Formula & Symmetry & System & Method & Remark & Charge-state transition level (+1/0) under the CBM [eV] \\
\hline
BaMn3S4 & No. 36 & barium on the manganese site & ML-hybrid DFT (HSE06) & further charges may be stable & 2.26 \\
CdIn4As4S & No. 160 & boron-for-sulfur substitution & ML-hybrid DFT (HSE06) & further charges may be stable & 0.60 \\
Be2SnGeAs4 & No. 82 & oxygen-for-arsenic substitution & ML-hybrid DFT (HSE06) & further charges may be stable & 1.16 \\
Hf2RhIrAs2 & No. 6 & selenium-for-arsenic substitution & ML-r2SCAN with HSE06 band edges & further charges may be stable & 0.03 \\
CdHg4Te4S & No. 44 & barium-for-mercury substitution & ML-r2SCAN with HSE06 band edges & further charges may be stable & 0.35 \\
Si2(CN2)N2 & No. 41 & phosphorus-for-nitrogen substitution & ML-hybrid DFT (HSE06) & further charges may be stable & 4.47 \\
MgSiP2 & I-42d & Al on Mg's site & ML-r2SCAN with HSE06 band edges & further charges may be stable & 0.03 \\
BaPdSe2 & No. 63 & fluorine-for-selenium substitution & ML-hybrid DFT (HSE06) & further charges may be stable & 0.41 \\
Ba2InGaO5 & No. 74 & silicon-for-gallium substitution & ML-hybrid DFT (HSE06) & further charges may be stable & 0.00 \\
strontium monoxide & No. 225 & native oxygen interstitial & ML-hybrid DFT (HSE06) & further charges may be stable & 4.51 \\
magnesium difluoride & No. 136 & oxygen-for-fluorine substitution & ML-hybrid DFT (HSE06) & further charges may be stable & 8.01 \\
LaCuTeS & P21/c & Mg on Cu's site & ML-r2SCAN with HSE06 band edges & further charges may be stable & 0.02 \\
Sr3Si2As4 & No. 15 & tellurium-for-arsenic substitution & ML-r2SCAN+rVV10 with HSE06 band edges & further charges may be stable & 0.03 \\
lanthanum orthoniobate & No. 15 & ruthenium-for-niobium substitution & ML-r2SCAN with HSE06 band edges & further charges may be stable & 3.24 \\
Sc3ZnCoB3N6O2 & No. 1 & boron on the cobalt site & ML-hybrid DFT (HSE06) & further charges may be stable & 0.96 \\
Ba2OSe & P4/nmm & Sr on Ba's site & ML-hybrid DFT (HSE06) & further charges may be stable & 2.81 \\
HgCd2O3 & No. 166 & hydrogen interstitial & ML-r2SCAN with HSE06 band edges & further charges may be stable & 0.00 \\
MgCd3O4 & No. 215 & holmium-for-cadmium substitution & ML-hybrid DFT (HSE06) & further charges may be stable; 4f levels left out & 0.02 \\
NaZnP & No. 129 & strontium-for-sodium substitution & ML-r2SCAN with HSE06 band edges & further charges may be stable & 0.01 \\
Sr7Zr(BO3)6 & No. 148 & chromium-for-zirconium substitution & ML-hybrid DFT (HSE06) & further charges may be stable & 5.38 \\
zinc metavanadate & No. 12 & nickel-for-vanadium substitution & ML-r2SCAN with HSE06 band edges & further charges may be stable & 2.67 \\
Li2CdSiTe4 & No. 82 & antimony-for-silicon substitution & ML-hybrid DFT (HSE06) & further charges may be stable & 1.27 \\
Ag2HgGeTe2S2 & No. 5 & hydrogen interstitial & ML-hybrid DFT (HSE06) & further charges may be stable & 0.00 \\
Pa3Rh3Sb4 & No. 220 & tin-for-antimony substitution & ML-hybrid DFT (HSE06) & further charges may be stable & 0.72 \\
BaZn2O3 & Immm & Al on Zn's site & ML-DD-RSH-CAM & further charges may be stable & 0.23 \\
silicon(IV) selenide & No. 14 & fluorine-for-selenium substitution & ML-DD-RSH-CAM & further charges may be stable & 2.14 \\
Cd3BeS4 & No. 215 & native sulfur interstitial & ML-r2SCAN with HSE06 band edges & further charges may be stable & 2.07 \\
Be2Si2N3P & No. 5 & phosphorus-site vacancy & ML-r2SCAN with HSE06 band edges & further charges may be stable & 1.00 \\
barium metasilicate & No. 166 & zirconium-for-oxygen substitution & ML-r2SCAN with HSE06 band edges & further charges may be stable & 1.51 \\
Na2Ni4AsPSe8 & No. 11 & native sodium interstitial & ML-hybrid DFT (HSE06) & further charges may be stable & 0.12 \\
CdZn4Te4Se & No. 44 & aluminum-for-zinc substitution & ML-r2SCAN+rVV10 with HSE06 band edges & further charges may be stable & 0.01 \\
La2TeS5O16 & No. 164 & oxygen on the sulfur site & ML-DD-RSH-CAM & further charges may be stable & 4.05 \\